Task: estimate the ML-r²SCAN result for HfZrTiIn (Imm2, orthorhombic).
Answer: ω$_p$ 2.5 eV